Machine-learning estimates, not calculations

ML-predicted r2SCAN+rVV10 run on cubic ZnGa2O4 (110) with a tetragonal Ba2CaWO6 (112) overlayer finished: work of separation per unit area = 1.57 J/m2
ML-predicted r2SCAN+rVV10 run on rhombohedral BaTiF6 (11-20) with a rhombohedral HgIn (01-12) overlayer (remark: this method failed a lab check: work of separation) finished: work of separation per unit area = 0.32 J/m2
ML-predicted r2SCAN+rVV10 run on marcasite-type CuSe2 (010) with a cubic Mo3Ge (100) overlayer finished: work of separation per unit area = 2.97 J/m2
ML-predicted r2SCAN+rVV10 run on hexagonal BaAgP (0001) with a tetragonal NbAs (101) overlayer (remark: this method failed a lab check: work of separation) finished: work of separation per unit area = 0.99 J/m2
ML-predicted r2SCAN+rVV10 run on tetragonal Ta4N5 (001) with a cubic HfN (100) overlayer finished: work of separation per unit area = 4.6 J/m2
ML-predicted r2SCAN+rVV10 run on cubic LuRh2 (110) with a cubic LaZn (110) overlayer finished: work of separation per unit area = 3.27 J/m2
ML-predicted r2SCAN+rVV10 run on cubic Mg2Sn (110) with a cubic Ge (110) overlayer finished: work of separation per unit area = 1.38 J/m2
ML-predicted r2SCAN+rVV10 run on VC (110)–Pt (111) interface (remark: this method has passed no lab check, and failed one on pairs that react) finished: interface separation energy = 4.73 J/m2